Zn2Pt4MoGe in P4/mmm, #123 / ML-r²SCAN / K/G 3.0
Co2Ge5Ru2Pt4Au in Pm, #6 / ML-r²SCAN / K/G 2.8